Machine-learning estimates, not calculations

| compound | functional | work of interfacial separation [J m⁻²] |
|---|---|---|
| rhombohedral Sr2NI (0001)/trigonal CaZn2As2 (0001) junction | surrogate r2SCAN+rVV10 | 0.23 |